Machine-learning estimates for possibly hypothetical materials.

Formula	Space group	Case	Method	Surface energy σ [J m⁻²]
PdAg6Cd	Fm-3m	(100) face	ML-r²SCAN	1.1
Na2ZrTeO6	R-3	(01-12) face	ML-r²SCAN	1.2
CeTi4N6	Cmcm	(110) surface	ML-GGA-PBEsol	1.8
MgZn3Se4	P-43m	(100) surface	ML-r²SCAN	0.6
NaCdZnTe3	P-3m1	(11-21) face	ML-r²SCAN+rVV10	0.3
HfSb2O7	C2/c	(110) surface	ML-r²SCAN	1.2
HfSbS4	C2/m	(100) surface	ML-r²SCAN+rVV10	0.2
NiV3O6	R-3	(10-10) face	ML-r²SCAN	1.3